ML-r²SCAN with HSE06 band edges predicts that the ScCu–Ge(100) interface (remark: this method failed a lab check) has an electron barrier of 0.2 eV.
ML-r²SCAN+rVV10 predicts that K3Al3Pd2 (R-3m) has a bulk modulus of 20 GPa.